Estimates for ideal, clean interfaces

Crystal; Method; Remark; Work of separation [J/m²]
Pm-3m HfRu(111) on Pm-3m VIr3(111); ML-predicted r2SCAN+rVV10; -; 4.75
BaO(100) deposited on BaWO₄(112); ML-predicted r2SCAN+rVV10; -; 0.6
Zr₅Te₄(110) deposited on SrSi₆N₈(010); ML-predicted r2SCAN+rVV10; this method failed a lab check: work of separation; 1.3
P63/mmc Pt2Si3(0001) on Pnma PtSi(011); ML-predicted r2SCAN+rVV10; -; 2.44
Nb₅Ge₃(211) deposited on Au(111); ML-predicted r2SCAN+rVV10; -; 2.99
TaC(100) deposited on Co₂FeAl(100); ML-predicted r2SCAN+rVV10; -; 3.16
ScB₂(112̄0) deposited on TaB(111); ML-predicted r2SCAN+rVV10; -; 4.14
Ta(110) deposited on Sc₅Ge₃(101̄0); ML-predicted r2SCAN+rVV10; -; 3.86
ThN(111) deposited on NdAlO₃(101̄1); ML-predicted r2SCAN+rVV10; this method failed a lab check: work of separation; 1.82
Immm RbO(001) on R-3c Al2O3(0001); ML-predicted r2SCAN+rVV10; -; 1.06
I4/mmm TaNi2(001) on Fm-3m LaBi(100); ML-predicted r2SCAN+rVV10; -; 2.17
Na₃Sb(0001) deposited on hexagonal GaN(0001)A; ML-predicted r2SCAN+rVV10; -; 1.27